Q: What does ML-r2SCAN meta-GGA give for Y2Hg9Ge4F24 in P-1?
A: The plasma energy is 3.15 eV.

Q: What does ML-DFT (PBEsol) give for AuIn2Ge in P-3m1?
A: The predicted bandgap energy is 0.00 eV.

Q: What does ML-r²SCAN+rVV10 give for 1L-arsenene in contact with TaN(100)?
A: The unrelaxed work of separation W_sep is 2.26 J/m2.

Q: What does ML-r²SCAN and r²SCAN+rVV10 give for CsScP2Se6 in Cm?
A: The static k value is 8.3.

Task: estimate the ML-r2SCAN meta-GGA result for a Pd5AlSb(10-10) slab in P63cm.
Answer: γ_surf 1.34 J/m2

Q: What does ML-r2SCAN meta-GGA give for glassy Fe0.76W0.13Nb0.11 (remark: a learned potential made the glass)?
A: The material density is 9.72 g/cc.

Q: What does ML-r²SCAN+rVV10 give for Rb2LaUTe4 in P2/m?
A: The average lattice thermal conductivity κ_L at 300 K without isotope scattering (Boltzmann transport equation, r2SCAN) is 2.24 W/mK.

Task: estimate the ML-HSE06 hybrid DFT result for tin substituting for bismuth (SnBi) in SrBiO2Br in Cmcm (remark: further charges may be stable).
Answer: acceptor level (0/−) above E_v 2.04 eV